Surrogate-model predictions

Task: estimate the estimated HSE06 hybrid DFT result for a N_i-I_O pair in hexagonal La2O3 (#164).
Answer: complex binding energy for I_O⁺ + N_i⁻ → (I_O-N_i)⁰ (positive if bound) 0.39 eV

Task: estimate the ML-HSE06 hybrid DFT result for a Mg_Zr-Be_Hf pair in ordered Hf0.5Zr0.5O2 (#7) (ordered mixed crystal).
Answer: complex binding energy for neutral defects (positive if bound) 1.88 eV

Q: What does surrogate HSE06 hybrid DFT give for an O_i-Cd_Y pair in cubic Y2O3?
A: The complex binding energy for neutral defects (positive if bound) is 0.68 eV.

Task: estimate the ML-predicted HSE06 hybrid DFT result for a Zn_Zr-Ca_Zr pair in m-ZrO2.
Answer: complex binding energy for Ca_Zr⁰ + Zn_Zr²⁻ → (Ca_Zr-Zn_Zr)²⁻ (positive if bound) 1.14 eV

Q: What does surrogate HSE06 hybrid DFT give for a Ni_i-H_i pair in GaAs?
A: The complex binding energy for H_i⁺ + Ni_i⁰ → (H_i-Ni_i)⁺ (positive if bound) is 0.39 eV.

Q: What does ML-HSE06 hybrid DFT give for a Mo_Si-Ca_Zr pair in ZrSiO4 (#141)?
A: The complex binding energy for neutral defects (positive if bound) is 6.53 eV.

Task: estimate the ML-HSE06 hybrid DFT result for C on O's site next to P on O's site in alpha-quartz SiO2 (P3221).
Answer: complex binding energy for C_O⁰ + P_O⁺ → (C_O-P_O)⁺ (positive if bound) 3.65 eV

Task: estimate the ML-predicted HSE06 hybrid DFT result for a Si_Ti-B_Ti pair in antiferrodistortive TiSrO3.
Answer: complex binding energy for neutral defects (positive if bound) 0.13 eV

Task: estimate the ML-predicted HSE06 hybrid DFT result for Ag on Si's site next to Ca on Si's site in beta-Si3N4 (P63/m).
Answer: complex binding energy for Ag_Si²⁻ + Ca_Si²⁻ → (Ag_Si-Ca_Si)⁴⁻ (positive if bound) -1.18 eV

Task: estimate the ML-HSE06 hybrid DFT result for a Fe_Al-Ca_Al pair in alpha-Al2O3.
Answer: complex binding energy for neutral defects (positive if bound) 1.01 eV

Task: estimate the ML-predicted HSE06 hybrid DFT result for a S_O-As_O pair in Cu2O (#224).
Answer: complex binding energy for As_O⁺ + S_O⁰ → (As_O-S_O)⁺ (positive if bound) 0.59 eV

Task: estimate the surrogate HSE06 hybrid DFT result for a Zr_Ga-Si_Ga pair in GaP.
Answer: complex binding energy for Si_Ga⁺ + Zr_Ga⁰ → (Si_Ga-Zr_Ga)⁺ (positive if bound) 0.09 eV

Q: What does ML-predicted HSE06 hybrid DFT give for O on Zn's site next to a vacancy of Zn in wurtzite ZnO (P63mc)?
A: The complex binding energy for O_Zn²⁺ + V_Zn⁻ → (O_Zn-V_Zn)⁺ (positive if bound) is 1.98 eV.

Q: What does estimated HSE06 hybrid DFT give for a F_i-As_S pair in cubic ZnS?
A: The complex binding energy for As_S⁰ + F_i⁻ → (As_S-F_i)⁻ (positive if bound) is 0.3 eV.

Q: What does estimated HSE06 hybrid DFT give for a V_O-C_Mg pair in MgO?
A: The complex binding energy for C_Mg²⁻ + V_O⁰ → (C_Mg-V_O)²⁻ (positive if bound) is 1.37 eV.

Task: estimate the ML-estimated HSE06 hybrid DFT result for a S_N-Mn_Ga pair in GaN.
Answer: complex binding energy for Mn_Ga⁺ + S_N⁺ → (Mn_Ga-S_N)²⁺ (positive if bound) -0.12 eV

Q: What does ML-HSE06 hybrid DFT give for Se on O's site next to Si on In's site in bixbyite In2O3 (Ia-3)?
A: The complex binding energy for Se_O⁴⁺ + Si_In⁺ → (Se_O-Si_In)⁵⁺ (positive if bound) is 0.36 eV.

Task: estimate the surrogate HSE06 hybrid DFT result for a F_i-Mo_Hf pair in m-HfO2.
Answer: complex binding energy for Mo_Hf⁺ + F_i⁻ → (Mo_Hf-F_i)⁰ (positive if bound) 0.37 eV

Q: What does ML-predicted HSE06 hybrid DFT give for a Sb_Si-O_C pair in 4H-SiC (#186)?
A: The complex binding energy for O_C⁰ + Sb_Si⁺ → (O_C-Sb_Si)⁺ (positive if bound) is 1.73 eV.

Q: What does ML-estimated HSE06 hybrid DFT give for Hf on Cd's site next to I on Te's site in zinc-blende CdTe (F-43m)?
A: The complex binding energy for Hf_Cd⁰ + I_Te⁺ → (Hf_Cd-I_Te)⁺ (positive if bound) is 0.34 eV.

Q: What does ML-HSE06 hybrid DFT give for a V_Al-Sn_Al pair in AlN?
A: The complex binding energy for neutral defects (positive if bound) is 3.72 eV.

Q: What does surrogate HSE06 hybrid DFT give for B on C's site next to interstitial Mn in C (Fd-3m)?
A: The complex binding energy for Fermi level in the middle of the gap (positive if bound) is 2.08 eV.

Q: What does estimated HSE06 hybrid DFT give for a Ge_Ga-Ba_Ga pair in GaSb?
A: The complex binding energy for Fermi level in the middle of the gap (positive if bound) is 0.29 eV.

Task: estimate the estimated HSE06 hybrid DFT result for a Se_N-Ga_Si pair in sinoite (Si2N2O).
Answer: complex binding energy for Ga_Si⁻ + Se_N⁺ → (Ga_Si-Se_N)⁰ (positive if bound) 1.19 eV